All results below come from a machine-learned surrogate that estimates what the named method would give; none is a calculation or measurement. Some random noise has been added.

When S at an interstitial site at the Si(001) face beneath a layer of amorphous Sn0.6Zn0.4O1.6 (remark: an idealized interface; a learned potential made the glass) is treated with ML-estimated r2SCAN, the segregation energy (minimum dopant energy over interface sites minus its energy within the semiconductor) is about -2.1 eV.
ML-estimated HSE06 puts the association energy (energy released on pairing, with all species neutral) for substitutional vanadium on the Ge site and Sc substituting for Ge in adjacent positions in the SiGe, ordered as zinc blende (the real alloy is random) lattice at about 1.50 eV.
With ML-estimated HSE06, the pair stabilization energy (energy saved by combining two neutral defects into a neutral complex) for Ge (Fd-3m) containing the Ga_Ge substitutional defect and an extra Ta atom between lattice sites as nearest neighbours is about 1.3 eV.
When the nearest-neighbour pair of a single O vacancy and interstitial Nb in quartz-type GeO2 is treated with ML-estimated HSE06, the pairing energy (isolated neutral defects minus neutral pair, positive if bound) is about 3.02 eV.
When the O_i defect bound to a vacancy with three Ga on neighbouring lattice sites in germanium (remark: all defects neutral) is treated with ML-estimated HSE06, the incremental interstitial binding energy is 3.2 eV.
Applied to a layer of Bi(0001) on a substrate of Sc2O3(110) (bixbyite structure) with F at a coverage of 1 ML sandwiched between them (remark: not checked against measurements), ML-estimated r2SCAN gives the work of adhesion (energy per area to part the interface into relaxed surfaces, leaving the impurity where the energy is lower) as about 1.2 J/m2.
As for Ti-ended TiB2(0001) (aluminium diboride structure) coated with Al(001), with 1.4e15 S atoms per square centimetre at the boundary (remark: not checked against measurements), the work of separation (relaxed, with the impurity staying on whichever surface gives the lower energy) with ML-estimated r2SCAN comes out at about 1.3 J/m2.
Within the ML-estimated r2SCAN+rVV10 approximation, the work of separation (relaxed separated slabs minus the joined interface, per unit area, with the impurity on its preferred side) for the NiAl(110)/CoSi2(111) (fluorite structure) junction incorporating an amount of S equivalent to 0.56 ML (remark: this method has passed no lab check, and failed one on pairs that react) takes the value 1.2 J/m2.
In the case of the Cu_i defect at the interface between IrO2 and Si(111) (remark: an idealized interface), the interfacial segregation energy from ML-estimated r2SCAN is -1.32 eV.
